Machine-learning estimates, not calculations

diplatinum silicide (112)/indium(I) iodide (010) stack by ML-r2SCAN+rVV10 (remark: this method failed a lab check: work of separation) -> work per unit area to separate the interface into two free surfaces 1.1 J/m^2
SrPd5(10-10)/rubidium fluoride (100) stack by ML-r2SCAN+rVV10 (remark: this method failed a lab check: work of separation) -> work per unit area to separate the interface into two free surfaces 0.5 J/m^2
dimolybdenum carbide (010)/silver(110) stack by ML-r2SCAN+rVV10 -> work per unit area to separate the interface into two free surfaces 2.6 J/m^2
Ir(001) on LiCl(110) (rock salt structure) by ML-r2SCAN+rVV10 (remark: this method failed a lab check: a work of adhesion's change between two substrates) -> reversible work per unit area to separate the interface into two free surfaces 0.7 J/m^2
LaRu2(100)/hafnium dihydride (101) stack by ML-r2SCAN+rVV10 -> work per unit area to separate the interface into two free surfaces 2.7 J/m^2
palladium monogermanide (101)/SrAu2O4(112) stack by ML-r2SCAN+rVV10 (remark: this method failed a lab check: work of separation) -> work per unit area to separate the interface into two free surfaces 2.7 J/m^2
nickel germanide (011)/nickel monoaluminide (111) stack by ML-r2SCAN+rVV10 -> work per unit area to separate the interface into two free surfaces 2.9 J/m^2
Na3OCl(110)/bismuth metasilicate (110) stack by ML-r2SCAN+rVV10 -> work per unit area to separate the interface into two free surfaces 1.2 J/m^2
red lead (100)/cubic boron nitride (110) stack by ML-r2SCAN+rVV10 -> work per unit area to separate the interface into two free surfaces 1.5 J/m^2
platinum(111)/scheelite-structured YLF(112) stack by ML-r2SCAN+rVV10 (remark: this method failed a lab check: a work of adhesion's change between two substrates) -> reversible work per unit area to separate the interface into two free surfaces 0.5 J/m^2
neodymium monoselenide (100)/SmSF(001) stack by ML-r2SCAN+rVV10 (remark: this method failed a lab check: work of separation) -> work per unit area to separate the interface into two free surfaces 1.3 J/m^2
NdZn(100)/zirconium dodecaboride (100) stack by ML-r2SCAN+rVV10 -> work per unit area to separate the interface into two free surfaces 3.9 J/m^2
wurtzite copper(I) iodide (11-20)/antimony triiodide (10-11) stack by ML-r2SCAN+rVV10 -> work per unit area to separate the interface into two free surfaces 0.2 J/m^2
Fm-3m Au(100) on P63mc CdSe(11-20) by ML-r2SCAN+rVV10 (remark: this method failed a lab check: work of separation) -> work per unit area to separate the interface into two free surfaces 1 J/m^2
ditungsten carbide (010)/lithium telluride (111) stack by ML-r2SCAN+rVV10 (remark: this method failed a lab check: work of separation) -> work per unit area to separate the interface into two free surfaces 1.5 J/m^2
P213 CoSi(100) on P63/mmc Ti2GaC(0001) by ML-r2SCAN+rVV10 -> work per unit area to separate the interface into two free surfaces 4.6 J/m^2
Pm-3m PrCd(100) on Pmmn RuB2(110) by ML-r2SCAN+rVV10 -> work per unit area to separate the interface into two free surfaces 3.2 J/m^2
antimony telluride (0001)/Ag2BaS2(0001) stack by ML-r2SCAN+rVV10 -> work per unit area to separate the interface into two free surfaces 0.5 J/m^2
molybdenum(110)/YPt3(110) stack by ML-r2SCAN+rVV10 -> work per unit area to separate the interface into two free surfaces 4.8 J/m^2
YRh2(100)/calcium titanate (100) stack by ML-r2SCAN+rVV10 (remark: this method failed a lab check: work of separation) -> work per unit area to separate the interface into two free surfaces 1.8 J/m^2